Approximate values from a learned model (not calculations)

[ML-r2SCAN with HSE06 band edges] cubic cesium aluminate (space group No. 227), native O interstitial (O_{i}) (remark: further charges may be stable): transition level above valence band (+1/0) = 0.81 eV
[ML-r2SCAN with HSE06 band edges] tetragonal Dy6SiGe2Te2SeO12 (space group No. 119), Dy on the Se site (Dy_{Se}) (remark: further charges may be stable; 4f levels left out): transition level above valence band (+1/0) = 2.01 eV
[ML-HSE06] cubic Mg3ZnTe4 (space group No. 215), Mg on the Te site (Mg_{Te}) (remark: further charges may be stable): transition level above valence band (+1/0) = 1.74 eV
[ML-r2SCAN with HSE06 band edges] YAs (space group F-43m), interstitial Y (remark: further charges may be stable): transition level above valence band (+1/0) = 1.99 eV
[ML-HSE06] monoclinic silver monofluorophosphate (space group No. 15), Sn-on-Ag substitution (Sn_{Ag}) (remark: further charges may be stable): transition level above valence band (+1/0) = 2.38 eV
[ML-r2SCAN with HSE06 band edges] tetragonal AgGa3As2Se2 (space group No. 115), S-on-As substitution (S_{As}) (remark: further charges may be stable): transition level above valence band (+1/0) = 0.96 eV
[ML-r2SCAN with HSE06 band edges] orthorhombic BaMgSi (space group No. 62), Si vacancy (V_{Si}) (remark: further charges may be stable): transition level above valence band (+1/0) = 0.29 eV
[ML-HSE06] cubic GaAl3N4 (space group No. 215), Si-on-Ga substitution (Si_{Ga}) (remark: further charges may be stable): transition level above valence band (+1/0) = 4.59 eV
[ML-HSE06] orthorhombic Cs2MgBeAs2 (space group No. 72), Be on the As site (Be_{As}) (remark: further charges may be stable): transition level above valence band (+1/0) = 0.55 eV
[ML-r2SCAN+rVV10 with HSE06 band edges] orthorhombic magnesium selenide (space group No. 36), native Se interstitial (Se_{i}) (remark: further charges may be stable): transition level above valence band (+1/0) = 0.65 eV
[ML-HSE06] monoclinic lithium ethanethiolate (space group No. 14), S vacancy (V_{S}) (remark: further charges may be stable): transition level above valence band (+1/0) = 0.81 eV
[ML-DD-RSH-CAM] monoclinic Tb3ONSe2 (space group No. 12), Cl-on-O substitution (Cl_{O}) (remark: further charges may be stable; 4f levels left out): transition level above valence band (+1/0) = 3.23 eV
[ML-r2SCAN with HSE06 band edges] monoclinic Cd2Al2Se3S (space group No. 13), Al on the Cd site (Al_{Cd}) (remark: further charges may be stable): transition level above valence band (+1/0) = 1.81 eV
[ML-HSE06] rhombohedral MgIn4As4S (space group No. 160), S on the As site (S_{As}) (remark: further charges may be stable): transition level above valence band (+1/0) = 0.69 eV
[ML-r2SCAN with HSE06 band edges] orthorhombic Mg2InPN4 (space group No. 31), Ga-on-Mg substitution (Ga_{Mg}) (remark: further charges may be stable): transition level above valence band (+1/0) = 3.18 eV
[ML-r2SCAN+rVV10 with HSE06 band edges] triclinic In2Ga4Ge3As10 (space group No. 1), native Ga interstitial (Ga_{i}) (remark: further charges may be stable): transition level above valence band (+1/0) = 0.98 eV
[ML-r2SCAN with HSE06 band edges] SrGa2S4 (space group Ama2), Mg on Ga's site (remark: further charges may be stable): transition level above valence band (+1/0) = 0.58 eV
[ML-r2SCAN with HSE06 band edges] YbBi2O4Br (space group P4/mmm), Se on Br's site (remark: further charges may be stable): transition level above valence band (+1/0) = 0.62 eV
[ML-r2SCAN with HSE06 band edges] triclinic ZnBiAsSe3S (space group No. 2), N-on-Se substitution (N_{Se}) (remark: further charges may be stable): transition level above valence band (+1/0) = 0.14 eV
[ML-r2SCAN with HSE06 band edges] monoclinic KGeBS4 (space group No. 4), native Ge interstitial (Ge_{i}) (remark: further charges may be stable): transition level above valence band (+1/0) = 1.58 eV
[ML-HSE06] orthorhombic Sn7GeO16 (space group No. 71), Sb-on-Sn substitution (Sb_{Sn}) (remark: further charges may be stable): transition level above valence band (+1/0) = 2.88 eV
[ML-DD-RSH-CAM] monoclinic CaTa7BiTe20O3 (space group No. 4), Te vacancy (V_{Te}) (remark: further charges may be stable): transition level above valence band (+1/0) = 0.48 eV
[ML-DD-RSH-CAM] monoclinic Al4SiO8 (space group No. 12), N-on-Si substitution (N_{Si}) (remark: further charges may be stable): transition level above valence band (+1/0) = 3.08 eV
[ML-HSE06] BiTa3O9 (space group P42/m), interstitial H (remark: further charges may be stable): transition level above valence band (+1/0) = 3.70 eV
[ML-HSE06] rhombohedral MgZrN2 (space group No. 166), Nb-on-Zr substitution (Nb_{Zr}) (remark: further charges may be stable): transition level above valence band (+1/0) = 2.01 eV
[ML-r2SCAN with HSE06 band edges] rhombohedral ScRhF6 (space group No. 148), F vacancy (V_{F}) (remark: further charges may be stable): transition level above valence band (+1/0) = 1.68 eV
[ML-DD-RSH-CAM] Ba4Ga2O7 (space group P21/c), K on Ba's site (remark: further charges may be stable): transition level above valence band (+1/0) = 1.34 eV
[ML-r2SCAN with HSE06 band edges] tetragonal hafnium germanate (space group No. 115), native Ge interstitial (Ge_{i}) (remark: further charges may be stable): transition level above valence band (+1/0) = 4.04 eV
[ML-r2SCAN with HSE06 band edges] Ga2MgSnSe4 (space group I-4), Al on Mg's site (remark: further charges may be stable): transition level above valence band (+1/0) = 1.29 eV
[ML-HSE06] tetragonal BaAg2Se2 (space group No. 139), Ag on the Se site (Ag_{Se}) (remark: further charges may be stable): transition level above valence band (+1/0) = 1.14 eV
[ML-DD-RSH-CAM] In3GaO6 (space group Ia-3), Cr on In's site (remark: further charges may be stable): transition level above valence band (+1/0) = 1.56 eV
[ML-r2SCAN with HSE06 band edges] monoclinic YAuF6 (space group No. 12), Y vacancy (V_{Y}) (remark: further charges may be stable): transition level above valence band (+1/0) = 0.94 eV